Ca2MgAsN (space group #123) by ML-r²SCAN → C33 171 GPa